The numbers that follow are not calculations or measurements: all are machine-learned estimates of what the specified method would give. Some random noise has been added.

Method: estimated r²SCAN+rVV10; property: interfacial work of separation; structure: a film of iridium(001) on TiO2-terminated barium titanate (001) with H at 14.2 atoms per nm² at the interface (remark: this method failed a lab check: a work of adhesion's change between two substrates); value: 0.6 J/m^2.
The incremental binding energy (separate cluster and interstitial minus the combined complex, all neutral) for an interstitial Cr atom trapped by a vacant site bordered by one Mg in substitutional positions in diamond cubic elemental silicon (Fd3̄m), according to estimated hybrid DFT (HSE06), is 2.0 eV.
Estimated DFT (r2SCAN) | P substituting for Si at an interface site in the platinum/silicon(111) stack (remark: an idealized interface) | solute segregation energy (energy with the dopant at its preferred interface site less that with it in the semiconductor) | about -1.0 eV
With exchange and correlation described by estimated DFT (r2SCAN), the interfacial segregation energy for the Cr_i defect at the boundary between silicon(110) and a film of zirconium disilicide (C49) (remark: an idealized interface) is -1.6 eV.
